Estimated by a model fitted to DFT

Task: estimate the surrogate HSE06 result for the Fe interstitial as a nearest neighbour of O at an interstitial site in diamond cubic Si (Fd-3m).
Answer: binding energy (positive if they attract) (Fe_i(0) + O_i(0) → Fe_i–O_i(0)) 0.43 eV

Q: What does estimated HSE06 give for the V_Si defect in the first coordination shell of La substituting for Hf in hafnon (HfSiO4) (remark: shallow levels aren't counted)?
A: The ε(+1/0) above the valence band maximum is 0.71 eV.